ML-r2SCAN gives tetragonal As2ErNi2 [P4/nmm] a resistivity at 300 K of 35.1 μΩ cm.
ML-r2SCAN+rVV10 predicts that amorphous Si43Hf34Mg23 oxynitride with 6% N (remark: a learned potential made the glass) has a Young's modulus of 111 GPa.
ML-r2SCAN+rVV10 gives monoclinic Se10Ta4W [Cm] a plasma frequency of 1.55 eV.
ML-HSE06 gives Bi6CrO12 [R-3] an electronic permittivity of 7.91.
ML-r2SCAN+rVV10 predicts that amorphous Si66Al29Ba5 oxynitride with 34% N (remark: a learned potential made the glass) has a formation energy of -2.34 eV/atom.
ML-r2SCAN+rVV10 with HSE06 band edges predicts that substitutional palladium on the silver site in tetragonal AgAsIn2S2 [I-4m2] (remark: further charges may be stable) has a transition level above valence band (+1/0) of 0.39 eV.
ML-r2SCAN predicts that trigonal O15Sr5Ta4 [P321] has a predicted band gap of 3.84 eV.
ML-r2SCAN+U gives the (21-1) surface of Sr2CrNbO6 [P21/c] (from the bulk band edges) an ionization potential of 5.71 eV.